Estimates, from a fitted model

ML-estimated linear thermal expansion coefficient [×10⁻⁶ K⁻¹]
Nd3Ti5Fe15O37, 9
V5AlB2, 9
Ti3Si0.6Ge0.4C2, 9
HoMgO4, 10
Pr0.99Li0.01, 11
NiO0.4Se0.6, 14
HoGaGe, 14
Sr10In6Sn, 22
Te0.68Nb0.32, 13
Ce3Te2Rh, 13
CaSi2PtO6, 9
Cs3K(WO4)2, 31
Ti3SnSi2, 10
Ia-3 Y2Se3, 10
Ba2Y3Fe2SbO12, 9
CsAgNbOF5, 20
HgB2O4, 11
NNa4Na2AsSe4, 29
Ti0.9Ga0.1, 10
Cu4W5O17, 9
Cs3Na(WO4)2, 29
Si0.117V0.883, 8
Sr3Co7O13, 10
Er2NiO4, 11
MgAg0.95Sb0.9As0.1, 21
Sn0.91Co0.09O2, 4.9
Mn6Al3As7, 12
Ni0.15Co0.85Cr2O4, 7.6
Ia-3 Sr3N2, 16
Li0.03Yb0.27Co4Sb12, 10
Na0.99Fe0.77Ni0.23O2, 11
Na0.94Ti0.91Ni0.09O2, 14